Estimated by a model fitted to DFT

monoclinic HfO2 in P21/c, La_Hf-N_i complex
functional: ML-HSE06
remark: shallow levels aren't counted
0/-1 level below the conduction band minimum: 2.85 eV

4H-SiC in P63mc, Se_Si-Li_i pair
functional: ML-estimated HSE06
association energy for Se_Si(0) + Li_i(+1) → Se_Si–Li_i(+1): 0.78 eV